Estimates, from a fitted model

Columns: ML-estimated out-of-plane lattice constant [ångströms]; ML-estimated average volume per atom [Å³]; ML-estimated formation enthalpy [eV per atom]
Ca2Y3Si5 (P4/mnc) 6.4 22.1 -0.75
CeGaAu (P6₃mc, no. 186) 5.7 22.4 -0.77
Dy₀.₅₇Y₀.₄₃MnO₃ (P6₃cm, no. 185) 11.7 12.42 -3.0
Sr₉Cd₇Cl₂O₁₅ (P6/mmm, no. 191) 9.9 16.39 -2.3
SrZnSi (P6₃mc, no. 186) 8.2 24.1 -0.45
TmMn3B2 (P6/mmm) 4.75 11.83 -0.42
DyAgAs₂ (P4/nmm, no. 129) 9.4 20.2 -0.8
SbAsIr (P6₃mc, no. 186) 6.5 19.44 -0.47
SnN₃F₇ (P4/mbm, no. 127) 7.1 17.58 -1.4
SmVSi₃ (P6₃/mmc, no. 194) 6.5 16.69 -0.63
Cd₀.₉₄Li₀.₀₆ (P6₃/mmc, no. 194) 6.1 21.6 -0.04
Cu₀.₃₆V₁.₆₄Se₃ (R-3c, no. 167) 12.0 19.19 -0.79
YNaAs2 (P4/nmm) 10.7 23.0 -1.0
InMg₂TaO₆ (R3, no. 146) 14.6 11.19 -2.8
CeB₂ (P6/mmm, no. 191) 4.05 12.77 -0.71